{"formula": "ordered Mg₀.₅Zn₀.₅In₇", "sg": "No. 123", "xc": "ML-r2SCAN", "E_f [eV per atom]": 0.02}